Machine-learning estimates, not calculations

compound	theory	remark	ideal work of separation [J m-2]
hafnium carbide (001)/CuPd(110) interface	ML-r²SCAN+rVV10	this method has passed no lab check, and failed one on pairs that react	2.85
body-centered cubic tantalum(111) covered by face-centered cubic gold(111)	ML-r²SCAN+rVV10	-	4.3
orthorhombic rhodium(III) oxide (100) covered by tetragonal pentaniobium trisilicide (101)	ML-r²SCAN+rVV10	this method failed a lab check: work of separation	3.93
normal spinel magnesium indium sulfide (100) covered by cubic magnesium selenide (100)	ML-r²SCAN+rVV10	-	0.4
silica(001) (P43212) covered by L12 trinickel silicide (100)	ML-r²SCAN+rVV10	this method failed a lab check: work of separation	2.44
cubic lanthanum nitride (100) covered by tetragonal BaNb4O6(100)	ML-r²SCAN+rVV10	this method failed a lab check: work of separation	2.17
trigonal BaMg2Bi2(0001) covered by cubic SrTl(111)	ML-r²SCAN+rVV10	this method failed a lab check: work of separation	0.96
Pnma IrSi(101) on Pm-3m MgAu(110)	ML-r²SCAN+rVV10	-	2.41
tetragonal yttrium disilicide (101) covered by orthorhombic YGe3(010)	ML-r²SCAN+rVV10	-	2.17
Im-3m Fe(100) on Pm-3m TiRu(100)	ML-r²SCAN+rVV10	-	4.38
In(101) on W2C(101) (ζ-Fe2N structure)	ML-r²SCAN+rVV10	this method has passed no lab check, and failed one on pairs that react	2.55
vanadium carbide (001)/lead(001) interface	ML-r²SCAN+rVV10	this method has passed no lab check, and failed one on pairs that react	0.87
R-3m KHoS2(10-14) on I-42d AgInS2(110)	ML-r²SCAN+rVV10	-	0.69
titanium monosilicide (210)/Cu3Au(111) interface	ML-r²SCAN+rVV10	this method has passed no lab check, and failed one on pairs that react	2.83
I4/mmm La2BiO2(103) on P63/mmc Ho(0001)	ML-r²SCAN+rVV10	-	1.99
cubic ScPt3(111) covered by Fe2P-type palladium silicide (11-21)	ML-r²SCAN+rVV10	-	3.54